These calculated values have been blurred a little, so none is exact

HfZrO4 (Pc), N-on-O substitution paired with the La_Zr substitutional defect at nearest-neighbour distance, an ordered alloy by approximate HSE06 => +2/+1 level, VBM-referenced 1.46 eV
monoclinic HfO2 (P21/c), complex of a Ba atom occupying a Hf site and Ba on the Hf site by approximate HSE06 (remark: Ba_Hf–Ba_Hf(-2) has rearranged away from the named sites) => transition level above valence band (0/-2) 2.24 eV
wurtzite GaN, Be occupying one Ga site and the Cd_Ga substitutional defect on neighbouring sites by approximate HSE06 => (-1/-2) level measured from the valence band maximum 0.97 eV
wurtzite AlN, single Si atom replacing Al next to a single Zr atom replacing Al by approximate HSE06 => thermodynamic charge transition level (+2/+1) from the valence band 3.67 eV
α-Al2O3, C_Al-O_i complex by approximate HSE06 => -1/-3 thermodynamic level (from VBM) 5.66 eV
cubic Y2O3 (Ia-3), complex of the F-on-O substitution and substitutional Zr on the Y site at nearest-neighbour separation by approximate HSE06 => transition level above valence band (0/-1) 5.24 eV
Cu2O (Pn-3m), Cu vacancy next to a vacancy on the Cu sublattice by approximate HSE06 (remark: the host may rearrange around v_Cu–v_Cu(-1)) => transition level for 0/-1 relative to the VBM 0.04 eV
alpha-quartz SiO2 (P3221), N replacing an O atom beside Ga replacing a Si atom by approximate HSE06 (remark: the host may rearrange around Ga_Si–N_O(+3); Ga_Si–N_O(+3) may not be converged) => +3/+1 charge-state transition energy above the VBM 0.96 eV
diamond-cubic Ge (Fd-3m), substitutional P on the Ge site directly beside substitutional As on the Ge site by approximate HSE06 => thermodynamic +2/+1 level above the valence band 0.64 eV
rhombohedral LaAlO3, substitutional F on the O sublattice next to N on the O site by approximate HSE06 => +1/0 level, VBM-referenced 2.04 eV
tetragonal rutile SnO2, Ca on the Sn site by approximate HSE06 => 0/-1 charge-state transition energy above the VBM 0.73 eV
4H-carborundum, silicon-on-carbon antisite defect neighboring silicon-site vanadium by approximate HSE => (2+/1+) double donor level above the valence band 1.16 eV